an ML model of the study of adsorption in HSE06 (starting from r2SCAN's structures) gives the (101) face of BaMgGe in Pnma a HSE06-calculated hydrogen adsorption energy ΔE_H of -0.4 eV.
ML-RPBE predicts that the (100) facet of monoclinic Sc2NaTe4 in Pm has a ΔE$_{ads}$(CO) at the RPBE level of -0.3 eV.
ML-BEEF-vdW, on RPBE's structures gives the (10-11) face of Sc$_4$Hf$_3$N$_8$ in R-3m a H adsorption energy (BEEF-vdW) of -0.9 eV.
an ML model of the study of adsorption in HSE06+D4 (starting from r2SCAN's structures) predicts that the (001) surface of Ni9IrGa2 in P4/mmm has an adsorption energy E$_{ads}$ of COOH calculated using HSE06 with the D4 dispersion correction of -1.5 eV.
ML-RPBE gives the (112) face of NiC in I4$_1$/amd a DFT (RPBE) adsorption energy for H* of -0.4 eV.
ML-RPBE predicts that the (110) face of YMo$_2$Ge$_2$C in P-42m has a DFT (RPBE) adsorption energy for H* of -0.5 eV.
ML-RPBE gives the (001) face of NbWPd in P4/nmm a DFT (RPBE) adsorption energy for O* of 0.2 eV.
an ML model of the study of adsorption in HSE06 (starting from r2SCAN's structures) predicts that the (210) surface of Hf3Ga3SiIr6Ru2 in Pmm2 has a HSE06-calculated hydrogen adsorption energy ΔE_H of -1.0 eV.
an ML model of the study of adsorption in HSE06+D4 (starting from r2SCAN's structures) gives the (001) surface of Sr3Ni2As3 in Cmcm a ΔE$_{ads}$ of O (HSE06-D4) of -0.6 eV.
ML-RPBE gives the (211) face of Ni$_{30}$ReSi$_9$ in Cm a DFT (RPBE) adsorption energy for N* of -0.5 eV.
an ML model of the study of adsorption in HSE06 (starting from r2SCAN's structures) predicts that the (10-17) face of BaNi$_2$Rh in R-3m has a HSE06-calculated sulfur adsorption energy ΔE_S of -2.7 eV.
an ML model of the study of adsorption in HSE06 (starting from r2SCAN's structures) gives the (01-1) face of FeV$_2$O$_6$ in P-1 a HSE06-calculated hydrogen adsorption energy ΔE_H of -0.6 eV.